Properties predicted by machine learning for materials that may not exist (not calculations):

Ir(001) on ScPO4(100) (zircon structure) | ML-r2SCAN+rVV10 with HSE06 band edges | electron barrier: 2.71 eV
VPd6Ni (space group P4/mmm), (001)-oriented surface | ML-r2SCAN | adsorption energy of S by r2SCAN: -1.99 eV
non-crystalline silicon yttrium zirconium oxynitride (Y/(Si+Y+Zr) = 0.35, Zr/(Si+Y+Zr) = 0.07, N/(N+O) = 0.2) | ML-r2SCAN with HSE06's shift (remark: a learned potential made the glass; this method failed a lab check) | estimated Tauc gap: 4.63 eV
AuInSe2 (space group C2/m) | ML-r2SCAN+rVV10 | mean linear thermal expansion at 300 K: 11.7 ppm/K
non-crystalline La0.34Ge0.3As0.25Sn0.11 | ML-r2SCAN+rVV10 (remark: a learned potential made the glass) | formation energy: -0.72 eV/atom
amorphous As55Sc40Sr5 oxide | an ML model of a learned potential | density: 3.82 g/cm³
SrZrO3/KTa0.75Nb0.25O3 on CaHfO3(001) | an ML model of a dielectric-dependent hybrid+SOC (remark: this method failed a lab check) | hole barrier from the first layer into the second: -0.34 eV
La8Cr3N9 (space group Cc), V_N^{0}, at the N-rich extreme | ML-r2SCAN | defect formation energy: 2.65 eV
CsNa11Al4F24 (space group P1) | ML-r2SCAN | static permittivity: 6.8
Pr8TaSn6Ge2Se (space group Cmmm) | ML-r2SCAN+rVV10 | bulk modulus: 70 GPa
TbPd2Si (space group I4_1/a) | ML-r2SCAN | plasma frequency: 1.98 eV
β-Al0.75In0.25GaO3/β-Al0.75Ga1.25O3 interface grown on β-AlGaO3(−201) | an ML model of a dielectric-dependent hybrid+SOC (remark: this method failed a lab check) | hole barrier from the first layer into the second: 0.24 eV